# Properties predicted by machine learning for possibly hypothetical materials

- triclinic BiSrSb₂O₈ (P1, triclinic): ML-DFT-HSE06 electronic permittivity 4.2
- triclinic Ta₂Mg₅NiO₂N₆ (P1, triclinic): ML-DFT-r2SCAN electronic permittivity 7.0
- orthorhombic GeFe₂Nb₂O₉ (Cmc2₁, orthorhombic): ML-DFT-HSE06 electronic permittivity 4.9
- rhombohedral Be₃CdSe₄ (R3m, rhombohedral): ML-r2SCAN and r2SCAN+rVV10 electronic permittivity 5.8